Estimates, from a fitted model

# ML-estimated formation enthalpy per atom [eV/atom]; ML-estimated linear thermal expansion coefficient [ppm/°C]; ML-estimated atomic volume Ω [Å³ per atom]
BaSi3, -0.35 13.1 23
Cs3Au0.79Sb1.21Br9 (space group P-3m1), -1.23 37.3 36
Si0.89Ge0.11, -0.05 3.4 20
Pt2Pd8Co2VAl, -0.27 12.9 14.1
V6EuTe8, -0.69 13.2 24
Te0.7Se0.3, -0.03 26.1 31
Rh3Mg, -0.23 11.5 14.4
Cr3Mg2H13, -0.04 20.6 7.8